Machine-learning estimates, not calculations

1. α-Al2O3, extra Cr atom between lattice sites as a nearest neighbour of Hf substituting for Al: estimated HSE06 (remark: shallow levels aren't counted) ε(+1/0) − E_V 6.31 eV
2. wurtzite AlN, Si substituting for N with one C atom in an interstitial position as its nearest neighbour: ML-predicted HSE06 binding energy for Si_N(-1) + C_i(0) → Si_N–C_i(-1) 1.57 eV
3. zinc-blende InP, B on the In sublattice with substitutional W on the In site as its nearest neighbour: estimated HSE06 complex binding energy, B_In(0) + W_In(+3) → B_In–W_In(+3) 0.04 eV
4. ZnSe (F-43m), Sb migration by the interstitial mechanism, zinc-blende, charge +1: ML-r2SCAN long-range migration barrier 0.62 eV